| compound | space group | system | theory | remark | result |
|---|---|---|---|---|---|
| PrAlTeO₆ | No. 61 | - | ML-r2SCAN+U | - | mean linear CTE at 300 K 5.2 10⁻⁶/K |
| N₅Co₃ | No. 140 | - | ML-r2SCAN, from the Fermi surface | - | average plasma frequency 2.78 eV |
| KLiCeO3 | P21/m | interstitial Si | an ML model of the study of a defect (r2SCAN, against HSE06's band edges) | further charges may be stable | defect formation energy (DFE) with E_F at the center of the band gap, under defect-favoring growth conditions 1.64 eV |
| ZrO₂ with a largely disordered Nb₃Ba overlayer | - | - | ML-DFT (r2SCAN) | a learned potential made the glass; this method failed a lab check | WF_eff 3.50 eV |
| CaTaO₃ | No. 2 | - | ML-DFT (r2SCAN) | - | effective mass of a hole (m*_h) 2.07 m_e |
| Rb2WS4 | Pnma | - | ML-r2SCAN+rVV10 | - | effective mass of a hole (m*_h) 1.60 m_e |
| In₀.₃₁₂₅Al₀.₁₂₅Ga₀.₅₆₂₅P₀.₆₈₇₅Sb₀.₃₁₂₅/ZnTe interface (substrate: GaAs(001)) | - | - | ML-HSE06 with spin–orbit coupling | this method failed a lab check | conduction band step from In₀.₃₁₂₅Al₀.₁₂₅Ga₀.₅₆₂₅P₀.₆₈₇₅Sb₀.₃₁₂₅ to ZnTe 0.33 eV |
| AuInCrF₆ | No. 5 | - | ML-r2SCAN+U | without LO-TO splitting | ω_max(Γ) 534 1/cm |
| Cmcm SrSn(010) on top of Pnma BaCl₂(001) | - | - | ML-r2SCAN+rVV10 | this method failed a lab check | work of separation 0.51 J m⁻² |
| Fm3̄m Al(100) on top of P4₂/mnm MgH₂(110), fit 3 | - | - | ML-r2SCAN+rVV10 with HSE06 band edges | this method failed a lab check | Schottky barrier to the conduction band 1.43 eV |
| Hg₂Be₃Se₅ | No. 119 | v_{Se}⁰ center, Se-rich | ML-hybrid DFT (HSE06) | - | E_form 1.50 eV |
| melt-quenched amorphous Ge₇Ni₂₀P₁₉W₅₄ | - | - | ML-DFT (r2SCAN) | a learned potential made the glass | dens. 14.20 g/cm3 |
| LaTl₂Ag₁₃Pd₃(101) surface | No. 119 | - | an ML model of the study of adsorption in HSE06 (starting from r2SCAN's structures) | - | CO adsorption energy (HSE06) -1.05 eV |
| glassy Si₀.₄₈La₀.₃₃Sr₀.₁Y₀.₀₉OxNy (N/(N+O) = 0.3) | - | - | an ML model of a learned potential | - | dens. 4.56 g/cm3 |
| VMnB₃(131) surface | No. 63 | - | ML-RPBE | - | ΔE_H (RPBE) -0.44 eV |
| K₂TaNbO₆ | No. 38 | - | ML-DFT (r2SCAN) | - | m_e* 0.55 m_e |
| amorphous Si91S9 oxynitride with 36% N | - | - | an ML model of a learned potential | - | dens. 2.64 g/cm3 |
| Ta₈V₁₂Cu₁₀Ag₅Au₅ | No. 160 | - | ML-DFT (r2SCAN) | - | E_form -0.02 eV per atom |
| glassy Ge₁₇Sb₃₀Se₁₀Te₄₃ | - | - | ML-r2SCAN with HSE06's shift | a learned potential made the glass; this method failed a lab check | predicted Tauc optical gap 0.58 eV |
| glassy Nb₀.₇Si₀.₂₇Hf₀.₀₃O₂.₃₅ | - | - | ML-r2SCAN+rVV10 | a learned potential made the glass | dens. 3.73 g/cm3 |
| ZrO₂ with an AlCr overlayer, with 4.5 interfacial O atoms per nm² | - | - | ML-DFT (r2SCAN) | a learned potential made the glass | work per unit area to separate the interface without relaxation 3.03 J m⁻² |
| Na₁₀Mg₂Be₃Sn₅As₁₀ | No. 2 | - | ML-DFT (r2SCAN) | - | effective mass of a hole (m*_h) 0.72 m_e |
| Ba3SrGa2Sb2O12 | Pn-3m | K on Ba's site | an ML model of the study of a defect (r2SCAN, against HSE06's band edges, with one trapped carrier's self-interaction removed) | further charges may be stable | defect formation energy (DFE) with E_F at the center of the band gap, under defect-favoring growth conditions 1.21 eV |
| interface between Ba(110) and BaSO₄(001) | - | - | ML-r2SCAN+rVV10 | this method failed a lab check | work of separation 0.55 J m⁻² |